Crystal; Space group; System; Functional; Remark; Result
lithium silver vanadium fluoride LiAg2VF8; Cmmm, no. 65; -; ML-HSE06; -; predicted electronic band gap 0.78 eV
thallium metavanadate; P-421c, no. 114; -; ML-r2SCAN; -; electronic dielectric permittivity εel (r2SCAN meta-GGA) 4.22
sodium tantalum oxide NaTa3O8; R-3c, no. 167; (21-31) face, from the bulk band edges; ML-r2SCAN; -; IP 8.28 eV
CsNaY2Ti2O8; P2, no. 3; -; ML-r2SCAN; -; me* 1.56 m_0
zinc nickel platinum selenide Zn6Ni3Pt3Se2; P-3m1, no. 164; (01-12) face; ML-r2SCAN+rVV10; -; surface formation energy 1.06 J/m^2
Y2SeCl2; R-3m; -; ML-r2SCAN; -; shear elastic modulus 11.0 GPa
Cu3Se2/GaN (10-10); -; -; ML-r2SCAN; -; energy per unit interface area 1.40 J/m^2
iron copper germanide Fe2CuGe; P63/mmc, no. 194; (10-10) face; ML-r2SCAN; -; surface formation energy 1.49 J/m^2
calcium vanadium oxide CaVO3; Pnma, no. 62; -; ML-HSE06, on the structure from r2SCAN+U; -; electronic dielectric constant 6.07
calcium titanium oxide Ca3TiO5; Pnma, no. 62; -; ML-HSE06; -; predicted electronic band gap 5.09 eV
La2Cu2O2TeS; P4mm, no. 99; -; ML-HSE06; -; electronic dielectric constant 6.68
MnBe2CdAsP3; P-1, no. 2; -; ML-HSE06; -; predicted electronic band gap 0.61 eV
calcium lithium yttrium selenide CaLiYSe3; P21/m, no. 11; Pr_Ca defect; ML-HSE06; "further charges may be stable; 4f levels left out"; (0/+1) donor level above the valence band 2.16 eV
scandium iron platinum germanide ScFePt4Ge2; P4/mmm, no. 123; -; ML-r2SCAN; -; predicted electronic band gap 0.00 eV
titanium pyroarsenate; C2/c, no. 15; Al_Ti defect; ML-HSE06; further charges may be stable; (−1/0) acceptor level above the valence band 0.81 eV
amorphous Ga–Si–Te–Se (8 at.% Ga, 17 at.% Si, 32 at.% Te and 43 at.% Se); -; -; ML-r2SCAN+D3; a learned potential made the glass; ΔE_form -0.22 eV atom⁻¹
Ti5Ge3 on ZnTe(110); -; -; ML-r2SCAN; -; energy per unit interface area 0.93 J/m^2
BaSbS2F; P-1, no. 2; -; ML-r2SCAN+rVV10; -; shear elastic modulus 15.9 GPa
Zr3PtO8; Cmmm; neutral O vacancy, O-rich; ML-r2SCAN; -; E_f 3.29 eV
LiBa4Bi3O12; Im-3m; -; ML-r2SCAN; -; hole effective mass 2.57 m_0
amorphous Bi51Al49 oxynitride with 20% N; -; -; ML-r2SCAN with HSE06's shift; "a learned potential made the glass; this method failed a lab check"; predicted optical band gap (Tauc) 3.05 eV
barium indium neptunium sulfide Ba2InNpS6; P21/c, no. 14; Cr_Ba defect, under the most favorable growth conditions for the defect; ML-r2SCAN+rVV10 with HSE06 band edges; further charges may be stable; formation energy with the Fermi level at midgap 1.82 eV
amorphous Y-Si-O-N (cation ratio Y:Si = 68:32, N/(N+O) = 0.24); -; -; an ML model of a learned potential; -; density 4.54 g/cm^3
barium indium oxide Ba3InO5; Pnma, no. 62; -; ML-HSE06; -; predicted electronic band gap 1.71 eV